According to ML-r²SCAN, orthorhombic In₂SiO₅ (Pnma, orthorhombic) (absolute temperature 300 K) has a phonon thermal conductivity of the isotopically pure crystal of 6.6 W/(m·K). According to ML-r2SCAN+rVV10, orthorhombic Ti₂Zn₅Cu₁₀Si₃Te₂₀ (Fmmm, orthorhombic) has an E_form of -0.25 eV/atom. According to ML-r2SCAN+rVV10, Bi2Ni2S5 (P-1) has an E_form of -0.38 eV/atom. At the ML-r²SCAN level, ZnIn2SnF6 (R-3) shows an E_form of -2.15 eV/atom. According to ML-r²SCAN, Ca₄₂La₄₁Ti₁₇ metallic glass (remark: a learned potential made the glass; the modulus is about 15% above a fully relaxed glass's) has a Young's modulus E of 23.0 GPa. At the ML-r²SCAN level, amorphous Ni81B10Ta9 (remark: a learned potential made the glass) shows a formation energy per atom of -0.07 eV/atom. At the ML-r2SCAN+rVV10 with HSE06 band edges level, anti-ThCr2Si2-type La₂BiO₂(101) on tetragonal NiSi₃P₄(100) (remark: this method failed a lab check) shows an electron Schottky barrier of 0.67 eV. At the ML-r2SCAN+rVV10 level, Ta(110)/SnO₂(101) (remark: this method failed a lab check) shows an ideal work of separation (W_sep) of 4.58 J/m^2. According to an ML model of a dielectric-dependent hybrid+SOC, the β-Al₀.₂₅In₀.₅Ga₁.₂₅O₃–β-Al₀.₂₅Ga₁.₇₅O₃ heterointerface, coherently strained to (001)-oriented β-Al₁.₂₅Ga₀.₇₅O₃ (remark: this method failed a lab check) has a valence band lineup (β-Al₀.₂₅In₀.₅Ga₁.₂₅O₃ measured from β-Al₀.₂₅Ga₁.₇₅O₃) of 0.28 eV. According to ML-r2SCAN+rVV10, a-Si–N–H (64 at.% Si, 31 at.% N and 5 at.% H, mass density 2.312 g cm⁻³) (remark: a learned potential made the glass) has a Young's modulus E of 130 GPa. According to ML-r²SCAN, orthorhombic LiCaBMoO₆ (120) (Pna2₁, orthorhombic) has an E_vac − E_VBM of 6.72 eV. At the ML-r²SCAN level, trigonal Ca₈PtAu₂ (P312, trigonal) shows an unscreened plasma frequency of 2.38 eV. According to ML-r²SCAN, tetragonal Sr₃Sc₂O₇ (101) (I4/mmm, tetragonal) has a surface energy γ of 0.88 J/m^2. At the ML-r²SCAN level, monoclinic Ru₂VO₆ (010) (Pc, monoclinic) shows a work function φ of 5.88 eV. According to an ML model of a dielectric-dependent hybrid+SOC, the BaZrO₃–La₀.₅Bi₀.₅ScO₃ heterointerface, coherently strained to (001)-oriented SrTiO₃ (remark: this method failed a lab check) has a conduction band lineup (La₀.₅Bi₀.₅ScO₃ measured from BaZrO₃) of -0.16 eV. According to ML-r2SCAN+rVV10 with HSE06 band edges, single-layer HfSe₂ supported on WSi₂(110) (remark: this method failed a lab check) has an electron Schottky barrier of 0.24 eV. According to ML-r2SCAN+U, Gd3AgO6 (R-3) has a shear modulus G of 45.4 GPa. At the ML-r²SCAN level, a neutral Si vacancy in Mg3Zn3Si5Te8O8 (I-43m) (Si-rich) shows a formation energy E_f of 5.86 eV. At the ML-r2SCAN+rVV10 level, orthorhombic Sr₂₈Mg₄Sn₈Se₃₅O₅ (Pna2₁, orthorhombic) shows a hole mass of 1.69 m0. At the ML-DD-RSH-CAM level, the point defect Hᵢ in cubic Ca₂AuAs (Fm3̄m, cubic) (remark: further charges may be stable) shows a donor level (+1/0) above Ev of 0.27 eV. At the ML-r2SCAN with HSE06 band edges level, the point defect Vac_O in rhombohedral Bi₄Fe₆O₁₅ (R3, rhombohedral) (remark: further charges may be stable) shows a donor level (+1/0) above Ev of 2.32 eV. At the ML-r²SCAN level, orthorhombic Mg₃Ag₄Ga₄ (Immm, orthorhombic) shows an E_form of -0.08 eV/atom. At the ML-r2SCAN+rVV10 level, amorphous Hf48Sc29La23 oxide (remark: a learned potential made the glass) shows a Young's modulus E of 123 GPa. At the ML-r2SCAN+rVV10 level, K4RaBr6 (Cmcm) (remark: without LO-TO splitting) shows a highest optical phonon frequency at Γ of 153 cm⁻¹.